Estimated by a model fitted to DFT

4H-CSi, Li at an interstitial site paired with vanadium at an interstitial site; ML-predicted DFT-HSE06; pairing energy for Li_i (q = +1) + vanadium_i (q = 0) ⇌ (Li_i-vanadium_i) (q = +1) (isolated defects minus complex) 0.84 eV
hafnon (HfO4Si), C–La complex (CO–LaHf); ML-predicted DFT-HSE06; pairing energy for C_O (q = +4) + La_Hf (q = -1) ⇌ (C_O-La_Hf) (q = +3) (isolated defects minus complex) 2.02 eV
monoclinic HfO2, B–W complex (BHf–WHf); ML-predicted DFT-HSE06; pairing energy for B_Hf (q = -1) + W_Hf (q = -1) ⇌ (B_Hf-W_Hf) (q = -2) (isolated defects minus complex) 0.18 eV
beta-Ga2O3 [C2/m, #12], Mo–N complex (MoGa–NO); estimated DFT-HSE06; pairing energy for Mo_Ga (q = +3) + N_O (q = +1) ⇌ (Mo_Ga-N_O) (q = +4) (isolated defects minus complex) -0.82 eV
monoclinic ZrO2 [P21/c], B on Zr's site next to Ta on Zr's site; surrogate DFT-HSE06; pairing energy for Fermi energy at the conduction band edge (isolated defects minus complex) 0.34 eV
CuAu-I ordered InGaAs2 [P-4m2], S on As's site next to Sc on Ga's site, an ordered alloy; estimated DFT-HSE06; pairing energy for S_As (q = +1) + Sc_Ga (q = 0) ⇌ (S_As-Sc_Ga) (q = +1) (isolated defects minus complex) 0.24 eV
rhombohedral AlLaO3 [R-3c, #167], F–Zr complex (FO–ZrLa); surrogate DFT-HSE06; pairing energy for F_O (q = +1) + Zr_La (q = +1) ⇌ (F_O-Zr_La) (q = +2) (isolated defects minus complex) 0.04 eV
c-AsB, W–Cr complex (W_B–Cr_i); surrogate DFT-HSE06 (remark: shallow levels aren't counted); triple donor level (+3/+2) above E_v 0.26 eV
GaN, Li–C complex (Li_Ga–C_i); estimated DFT-HSE06 (remark: shallow levels aren't counted); double acceptor level (−1/−2) above E_v 3.17 eV
monoclinic ordered Hf0.5Zr0.5O2 [Pc, #7], Ag–Ge complex (AgHf–GeHf), an ordered alloy; ML-predicted DFT-HSE06 (remark: shallow levels aren't counted); transition level (−3/−5) above E_v 4.65 eV
AlN, Fe–Si complex (FeAl–SiN); ML-estimated DFT-HSE06 (remark: shallow levels aren't counted); donor level (+1/0) below E_c 3.53 eV
h-BN [P6_3/mmc, #194], B–Y complex (BN–YB); surrogate DFT-HSE06 (remark: shallow levels aren't counted); double acceptor level (−1/−2) above E_v 4.5 eV
cubic O3Sc2, N–Se complex (NO–SeO); ML-estimated DFT-HSE06; pairing energy for N_O (q = +2) + Se_O (q = +2) ⇌ (N_O-Se_O) (q = +4) (isolated defects minus complex) 0.89 eV
β-N4Si3, Ca–Mn complex (Ca_Si–Mn_i); surrogate DFT-HSE06 (remark: shallow levels aren't counted); donor level (+1/0) below E_c 4.27 eV
GaP [F-43m], Br migration by the vacancy mechanism, zinc-blende, on P's site, paired with a vacancy of P, charge +3; surrogate DFT-r2SCAN; migration barrier 2.65 eV
bulk 2H-Se2W, diffusion of interstitial Ta, charge state +2; ML-DFT-HSE06; migration barrier 1.81 eV
sapphire (Al2O3), Ag–Te complex (AgAl–TeO); ML-predicted DFT-HSE06; pairing energy for neutral pair from neutral constituents (isolated defects minus complex) 3.28 eV
bixbyite In2O3 [Ia-3], Ge on In's site next to Ge on In's site; ML-DFT-HSE06; pairing energy for Ge_In (q = +1) + Ge_In (q = +1) ⇌ (Ge_In-Ge_In) (q = +2) (isolated defects minus complex) -0.3 eV
hexagonal La2O3, Cl–Ga complex (ClO–GaO); surrogate DFT-HSE06; pairing energy for Cl_O (q = +1) + Ga_O (q = +3) ⇌ (Cl_O-Ga_O) (q = +4) (isolated defects minus complex) 0.13 eV
alpha-quartz O2Si [P3_221, #154], Ge–Re complex (GeSi–ReSi); ML-predicted DFT-HSE06; pairing energy for Ge_Si (q = 0) + Re_Si (q = -1) ⇌ (Ge_Si-Re_Si) (q = -1) (isolated defects minus complex) 0.52 eV
monoclinic GaInO4Zn [P2/m, #10], Be–Y complex (BeGa–YGa), an ordered alloy; ML-estimated DFT-HSE06; pairing energy for neutral pair from neutral constituents (isolated defects minus complex) 0.36 eV
2H-WS2 [P63/mmc], Ca on W's site next to interstitial C; surrogate DFT-HSE06 (remark: shallow levels aren't counted); acceptor level (0/−1) above E_v 1.34 eV
CdTe, diffusion of interstitial Mo, charge state +3; ML-estimated DFT-HSE06; migration barrier 1.22 eV
rutile GeO2 [P42/mnm], Al on Ge's site next to S on O's site; surrogate DFT-HSE06; pairing energy for Al_Ge (q = -1) + S_O (q = 0) ⇌ (Al_Ge-S_O) (q = -1) (isolated defects minus complex) -0.03 eV